Estimated by a model fitted to DFT

Task: estimate the surrogate r2SCAN+rVV10 result for Cmc21 Rb2Se3(110) on R-3 YI3(0001).
Answer: interface separation energy 0.17 J m⁻²

Q: What does surrogate r2SCAN+rVV10 give for I4/mmm WSi2(001)/P-3m1 NiTe2(0001)?
A: The interface separation energy is 1.19 J m⁻².

Task: estimate the surrogate r2SCAN+rVV10 result for the Ca(111)/TiSi2(111) (C54 type) interface (remark: this method has passed no lab check, and failed one on pairs that react).
Answer: work of interfacial separation per unit area 1.96 J m⁻²

Task: estimate the surrogate r2SCAN+rVV10 result for I4/mcm CuAl2(101)/R-3m Ba3As2O8(01-12) (remark: this method failed a lab check: work of separation).
Answer: interface separation energy 1.1 J m⁻²

Q: What does surrogate r2SCAN+rVV10 give for P42/mnm IrO2(101)/Pm-3m ScPd3(100)?
A: The interface separation energy is 3.98 J m⁻².

Q: What does surrogate r2SCAN+rVV10 give for Fm-3m PbTe(110) on Pm-3m RbCaF3(110)?
A: The interface separation energy is 0.64 J m⁻².

Q: What does surrogate r2SCAN+rVV10 give for Pm-3m HfRu(110)/P63/mmc Er(10-10)?
A: The interface separation energy is 3.26 J m⁻².

Task: estimate the surrogate r2SCAN+rVV10 result for I4/mcm Mo2B(101)/Pnma PtSi(011).
Answer: interface separation energy 4 J m⁻²

Q: What does surrogate r2SCAN+rVV10 give for P63/mmc NbSe2(0001)/P63/mmc InGaO3(10-10) (remark: this method failed a lab check: work of separation)?
A: The interface separation energy is 0.39 J m⁻².

Q: What does surrogate r2SCAN+rVV10 give for Pa-3 CuS2(100)/Pm-3n Nb3Au(100)?
A: The interface separation energy is 3.85 J m⁻².

Q: What does surrogate r2SCAN+rVV10 give for R-3m Sb(0001)/Pnma NiGe(001)?
A: The interface separation energy is 1 J m⁻².

Task: estimate the surrogate r2SCAN+rVV10 result for Fm-3m Ir(100)/P-42m AgIn5Se8(001) (remark: this method failed a lab check: work of separation).
Answer: interface separation energy 1.84 J m⁻²

Q: What does surrogate r2SCAN+rVV10 give for Fm-3m NaCl(100)/Ima2 Ba2In2O5(100)?
A: The interface separation energy is 0.41 J m⁻².

Task: estimate the surrogate r2SCAN+rVV10 result for Fm-3m TiN(100) on P21/c NdSe2(100) (remark: this method failed a lab check: work of separation).
Answer: interface separation energy 0.99 J m⁻²

Q: What does surrogate r2SCAN+rVV10 give for Fm-3m PbSe(100)/C2/m Ga2O3(100)?
A: The interface separation energy is 0.42 J m⁻².

Q: What does surrogate r2SCAN+rVV10 give for the Rh(111)/litharge-type SnO(001) interface (remark: this method failed a lab check: a work of adhesion's change between two substrates)?
A: The work of interfacial separation per unit area is 2.07 J m⁻².

Task: estimate the surrogate r2SCAN+rVV10 result for Pm-3m YZn(110)/R-3c GaF3(10-14) (remark: this method failed a lab check: work of separation).
Answer: interface separation energy 2.97 J m⁻²

Task: estimate the surrogate r2SCAN+rVV10 result for I4/mcm CoSn2(110)/I4/mmm WSi2(110).
Answer: interface separation energy 2.26 J m⁻²

Task: estimate the surrogate r2SCAN+rVV10 result for Pbam Ru5Si3(010)/P4/mbm Hf3Ge2(111).
Answer: interface separation energy 4.37 J m⁻²

Task: estimate the surrogate r2SCAN+rVV10 result for Ibam V6Si5(110) on I-42d CuBS2(103) (remark: this method failed a lab check: work of separation).
Answer: interface separation energy 2.3 J m⁻²

Task: estimate the surrogate r2SCAN+rVV10 result for the Nb(110)/rhombohedral MoB2-type MoB2(10−14) interface (remark: this method has passed no lab check, and failed one on pairs that react).
Answer: work of interfacial separation per unit area 5.09 J m⁻²

Q: What does surrogate r2SCAN+rVV10 give for Pm-3m PrHg(110)/I4/mmm NbPd3(112)?
A: The interface separation energy is 2.83 J m⁻².

Q: What does surrogate r2SCAN+rVV10 give for P4/mmm MnGa(001)/P4/nmm LaSF(001) (remark: this method failed a lab check: work of separation)?
A: The interface separation energy is 1.85 J m⁻².

Task: estimate the surrogate r2SCAN+rVV10 result for the CoAl(110)/rock salt-type TaC(110) interface (remark: this method has passed no lab check, and failed one on pairs that react).
Answer: work of interfacial separation per unit area 4.15 J m⁻²